Estimates for ideal, clean interfaces

When a MAX-phase V2GaC(0001)/cementite-type Cr3C(010) stack is calculated with ML-predicted r²SCAN+rVV10, the work of separation is 6.05 J/m². We ran ML-predicted r²SCAN+rVV10 on a rhombohedral Bi4Se3(0001)/cubic RuAl(111) stack and found that its work of separation is 2.64 J/m². When a cubic TaC(100)/cubic CaSe(100) stack is calculated with ML-predicted r²SCAN+rVV10 (remark: this method failed a lab check: work of separation), the work of separation is 0.61 J/m². When Pt3Sn(111)/SrO(110) is calculated with ML-predicted r²SCAN+rVV10 (remark: this method failed a lab check: a work of adhesion's change between two substrates), the work of separation is 1.61 J/m². We ran ML-predicted r²SCAN+rVV10 on an orthorhombic YGe3(021)/anti-ThCr2Si2-type La2BiO2(101) stack and found that its work of separation is 1.31 J/m². We ran ML-predicted r²SCAN+rVV10 on I4/mmm Mn2Au(110) on R-3m CuAlO2(01-12) (remark: this method failed a lab check: work of separation) and found that its work of separation is 1.03 J/m². We ran ML-predicted r²SCAN+rVV10 on a MAX-phase Ti2GaN(0001)/C54 RuAl2(001) stack (remark: this method failed a lab check: work of separation) and found that its work of separation is 4.38 J/m². We ran ML-predicted r²SCAN+rVV10 on a tetragonal CuAlS2(101)/tetragonal ZnGeP2(101) stack and found that its work of separation is 1.34 J/m².